Predictions of a model fitted to DFT for materials that may not exist.

Compound & Space group & System & Method & Remark & Result \\
\hline
Fm-3m LiCl(100) on P43212 SiO2(001) & - & - & ML-r²SCAN+rVV10 with HSE06 band edges & - & valence band step from SiO$_2$ to LiCl 1.2 eV \\
In$_x$Ga$_{1-x}$As (x = 0.8125)–InAs$_{1-x}$P$_x$ (x = 0.6875) heterointerface, coherently strained to (001)-oriented InP & - & - & ML-HSE06 + spin-orbit coupling & this method failed a lab check & valence band step from InAs$_{0.3125}$P$_{0.6875}$ to In$_{0.8125}$Ga$_{0.1875}$As 0.3 eV \\
MnMoS4 & P-6m2 & N on S's site & ML-r²SCAN+rVV10 with HSE06 band edges & further charges may be stable & E(0/−1) - E$_{VBM}$ 0.3 eV \\
Si$_{16}$H$_{13}$ClN$_2$O$_2$ & P-1 & - & ML-HSE06 & - & predicted bandgap 2.7 eV \\